Estimates for ideal, clean interfaces

Crystal & Method & Remark & Interfacial work of separation [J/m2] \\
\hline
hexagonal MnTe(10-10) on orthorhombic Pb3O4(110) & ML-predicted r²SCAN+rVV10 & - & 0.4 \\
D03 Fe3Si(111) on monoclinic TaAs2(10-1) & ML-predicted r²SCAN+rVV10 & - & 2.7 \\
L12 ScRh3(100) on cubic BaO(100) & ML-predicted r²SCAN+rVV10 & this method failed a lab check: work of separation & 1.9 \\
I41/amd Sn(100) on Fm-3m KF(100) & ML-predicted r²SCAN+rVV10 & this method failed a lab check: work of separation & 0.2 \\
cubic GaN(110) on orthorhombic SrSnO3(001) & ML-predicted r²SCAN+rVV10 & - & 2.5 \\
C2/m HgCdO2(11-1) on P-3m1 TiS2(0001) & ML-predicted r²SCAN+rVV10 & - & 0.5 \\
cubic ScAl3(111) on rhombohedral CaCO3(0001) & ML-predicted r²SCAN+rVV10 & this method failed a lab check: work of separation & 0.8 \\
rhombohedral Pt3Te4(0001) on tetragonal SrMoO4(112) & ML-predicted r²SCAN+rVV10 & this method failed a lab check: work of separation & 0.3 \\
B2 YbIn(110) on cubic InSb(110) & ML-predicted r²SCAN+rVV10 & this method failed a lab check: work of separation & 1.3 \\
1T-PtTe2(0001) on tetragonal Ba2ZrO4(001) & ML-predicted r²SCAN+rVV10 & this method failed a lab check: work of separation & 0.4 \\
trigonal Ge2As2Te5(0001) on hexagonal MoS2(0001) & ML-predicted r²SCAN+rVV10 & - & 0.3 \\
cubic ZrRh3(110) on hexagonal Tm(0001) & ML-predicted r²SCAN+rVV10 & - & 4.6 \\
P63/mmc Ru(10-10) on C2/m Ni3Sn4(100) & ML-predicted r²SCAN+rVV10 & - & 3.7 \\
trigonal TiSe2(0001) on tetragonal MgSiAs2(001) & ML-predicted r²SCAN+rVV10 & this method failed a lab check: work of separation & 0.5 \\
tetragonal TaO2(110) on orthorhombic SrZnO2(001) & ML-predicted r²SCAN+rVV10 & this method failed a lab check: work of separation & 1.9 \\
Pnma BaCl2(001) on R-3c FeBO3(0001) & ML-predicted r²SCAN+rVV10 & - & 0.9 \\